Approximate values from a learned model for real and hypothetical materials.

[ML-r2SCAN+rVV10] amorphous Al₂₄.₃Si₁₅.₄Y₃O₂₈.₇N₂₈.₇ (remark: a learned potential made the glass): mass density ρm = 3.22 g/cm^3
[ML-r2SCAN+rVV10] amorphous W-Ta-Ge-O (cation ratio W:Ta:Ge = 43:38:19) (remark: a learned potential made the glass): mass density ρm = 5.78 g/cm^3
[ML-r2SCAN+rVV10] amorphous N82Hf14Si4 oxide (remark: a learned potential made the glass): mass density ρm = 3.95 g/cm^3
[ML-r2SCAN+rVV10] amorphous B₁₈.₂Si₁₆.₂Y₇O₃₅.₁N₂₃.₄ (remark: a learned potential made the glass): mass density ρm = 2.96 g/cm^3
[ML-r2SCAN+rVV10] amorphous Lu-Ti-Si-O (cation ratio Lu:Ti:Si = 77:15:8) (remark: a learned potential made the glass): mass density ρm = 8.09 g/cm^3
[ML-r2SCAN+rVV10] amorphous Zr-Mg-Y-O (cation ratio Zr:Mg:Y = 54:40:6) (remark: a learned potential made the glass): mass density ρm = 4.72 g/cm^3
[ML-r2SCAN+rVV10] amorphous ITZO (Sn:In:Zn = 64:24:12) (remark: a learned potential made the glass): mass density ρm = 6.60 g/cm^3
[ML-r2SCAN+rVV10] amorphous Te-Si-Se (31 at.% Si and 25 at.% Se, balance Te) (remark: a learned potential made the glass): mass density ρm = 4.02 g/cm^3
[ML-r2SCAN+rVV10] amorphous Ta57Al34Zr9 oxide (remark: a learned potential made the glass): mass density ρm = 6.35 g/cm^3
[ML-r2SCAN+rVV10] amorphous As-Se-Sb (41 at.% Se and 15 at.% Sb, balance As) (remark: a learned potential made the glass): mass density ρm = 4.82 g/cm^3
[ML-r2SCAN+rVV10] amorphous S-Ge-Si-Te (27 at.% Ge, 27 at.% Si and 15 at.% Te, balance S) (remark: a learned potential made the glass): mass density ρm = 3.44 g/cm^3
[ML-r2SCAN] Sr-Co-P glass (36 at.% Co and 26 at.% P, balance Sr) (remark: a learned potential made the glass): mass density ρm = 4.32 g/cm^3
[ML-r2SCAN+rVV10] amorphous Bi61Ga25Zr14 oxide (remark: a learned potential made the glass): mass density ρm = 7.38 g/cm^3
[ML-r2SCAN+rVV10] amorphous Si₂₀.₅Sn₁₆.₇O₃₉.₆N₂₃.₂ (remark: a learned potential made the glass): mass density ρm = 4.51 g/cm^3
[ML-r2SCAN+rVV10] amorphous La37Hf24Ag23Sr16 oxide (remark: a learned potential made the glass): mass density ρm = 7.04 g/cm^3
[ML-r2SCAN+rVV10] amorphous Se-Sb-As (16 at.% Sb and 5 at.% As, balance Se) (remark: a learned potential made the glass): mass density ρm = 4.68 g/cm^3